These calculated values have been blurred a little, so none is exact.

The (0/−) level relative to the valence band maximum obtained with approximate HSE for the Ga_Al–Mg_Al pair in 2H-aluminum nitride is 0.60 eV.
For the C_i–N_i pair in diamond cubic silicon (Fd-3m), the (0/−) level relative to the valence band maximum at the approximate r²SCAN level of theory is 0.10 eV.
For the (0/−) level relative to the valence band maximum of the C_B–C_B pair in h-boron nitride (P63/mmc), approximate PBE0 yields about 5.6 eV.
In approximate HSE, the (4−/5−) level relative to the valence band maximum associated with C on Al's site next to La on Al's site in α-Al2O3 (R-3c) (remark: C_Al–La_Al(-4) has rearranged away from the named sites; the host may rearrange around C_Al–La_Al(-4); C_Al–La_Al(-4) may not be converged; C_Al–La_Al(-5) can rearrange into a lower defect; C_Al–La_Al(-5) has rearranged away from the named sites; the host may rearrange around C_Al–La_Al(-5); C_Al–La_Al(-5) may not be converged) is 6.32 eV.
Entry for the O_P–Si_Ga pair in zinc-blende gallium phosphide (remark: O_P–Si_Ga(-2) has rearranged away from the named sites): approximate HSE (0/2−) level relative to the valence band maximum = about 1.94 eV.
When the point defect Va_O in rhombohedral LAO is treated with approximate HSE, the (2+/+) level relative to the valence band maximum is about 3.7 eV.
